Be3(PO4)2·2H2O [C2/c, #15] / ML-r²SCAN+SOC / valence spin splitting coefficient α 0.0000 eV Å